Estimates from a network trained on simulations for real and hypothetical materials

We ran ML-r2SCAN+rVV10 on bilayer CrP2S7 (remark: this method failed a lab check) and found that its work of separation is 0.222 J/m². We ran ML-r2SCAN+rVV10 on the (10-10) facet of AsCZr2 (space group P63/mmc, #194) and found that its work function is 4.28 eV. When Cu3Si (space group P63/mmc, #194) is calculated with ML-r2SCAN, quasi-harmonic to first order, the mean linear thermal expansion at 300 K by r2SCAN is 16.7 10⁻⁶/K. We ran ML-r2SCAN+U on CoCu2F9K3 (space group P4/mmm, #123) and found that its formation energy is -2.48 eV/atom.